Estimates, from a fitted model

# ML-estimated band gap [eV]; ML-estimated shear modulus μ [gigapascals]
SnTe0.33Se0.67, 0.49 19
Sr3YRhO6, 2.56 65
AsGeKS4, 2.44 10
NaZn4H18SBrO16, 5.55 15
K4Ge3B6O10.2S6.8, 4.46 18
Sm5V3Se7O8, 0.77 32
Ga0.96Co0.04N, 2.96 110
Zn0.86S0.7Ga0.3P0.14, 2.34 34
Fe0.75Co0.25S0.89, 0.57 43
calcium titanium sulfide (CaTiS3), 0.78 34
TbSCuO (No. 129), 2.87 48
Sr2MoO5 (No. 62), 3.50 42
CuAl0.15Ga0.85Te2, 1.38 25
Mo0.62W1.38Se4, 1.59 36
BCoO3 (No. 99), 2.24 110
Mg5Co3O9F, 2.50 90
MgMn4S5 (P3m1), 2.87 26
Pb3P1.9Sb0.1S8 (No. 198), 2.31 13
SrHgSnO4, 3.00 44
BaNa2GeTe4, 1.39 10
CdO0.9F0.1, 2.72 41
Rb6Ge0.6Sn1.4S7, 2.87 8
Ba0.93Sr0.07S, 3.73 26
Cu8SnS6, 1.24 26